These calculated values have been blurred a little, so none is exact

4H-silicon carbide [P63mc], scandium-fluorine pair (Sc_Si–F_C)
functional: approximate HSE06
pair binding energy (F_C^•• + Sc_Si′ → (F_C–Sc_Si)^•, positive if bound): 2.33 eV

monoclinic zirconium dioxide [P21/c], hydrogen-fluorine pair (H_i–F_i)
functional: approximate HSE06
remark: F_i–H_i can rearrange into a lower defect; F_i(+1) can rearrange into a lower defect; F_i can rearrange into a lower defect
pair binding energy (Fermi level at the host's own trapped hole's level, positive if bound): -0.03 eV

low quartz (silicon dioxide), nitrogen-carbon pair (N_O–C_Si)
functional: approximate HSE06
remark: C_Si–N_O(+2) has rearranged away from the named sites
pair binding energy (C_Si^• + N_O^• → (C_Si–N_O)^••, positive if bound): 1.7 eV

zinc blende boron nitride, nitrogen–boron divacancy (Vac_N–Vac_B)
functional: approximate HSE06
remark: v_N can rearrange into a lower defect
pair binding energy (Vac_B′ + Vac_N^• → (Vac_B–Vac_N)^×, positive if bound): 3.38 eV

monoclinic hafnia [P21/c], niobium-aluminum pair (Nb_Hf–Al_Hf)
functional: approximate HSE06
(−2/−1) double acceptor level above the valence band: 4.6 eV

zinc blende SiGe, fluorine-antimony pair (F_i–Sb_Si), ordered mixed crystal
functional: approximate HSE06
remark: Sb_Si–F_i(+2) can rearrange into a lower defect; at or just beyond a band edge in HSE06
(0/+2) transition level above the valence band: 0.27 eV

gallium(III) nitride, magnesium-carbon pair (Mg_Ga–C_Ga)
functional: approximate HSE06
pair binding energy (C_Ga^•• + Mg_Ga′ → (C_Ga–Mg_Ga)^•, positive if bound): 1.22 eV

zinc(II) oxide, vacancy-sulfur pair (Vac_Zn–S_O)
functional: approximate HSE06
remark: S_O–v_Zn can rearrange into a lower defect
pair binding energy (neutral pair from neutral constituents, positive if bound): 1.98 eV

aluminum nitride, silicon-silicon pair (Si_Al–Si_Al)
functional: approximate HSE06
(0/+2) transition level above the valence band: 4.35 eV

α-Al2O3 [R-3c], Zr on Al's site next to Zr on Al's site
functional: approximate HSE06
pair binding energy (Zr_Al^× + Zr_Al^× → (Zr_Al–Zr_Al)^×, positive if bound): 1.23 eV

GeO2 [P3121], Au migration by the interstitial mechanism, α-quartz, charge +1
functional: approximate r2SCAN
migration barrier Em in the [0 0 1] direction: 0.64 eV

β-gallium(III) oxide, beryllium-beryllium pair (Be_Ga–Be_Ga)
functional: approximate HSE06
(−2/−1) double acceptor level above the valence band: 1.93 eV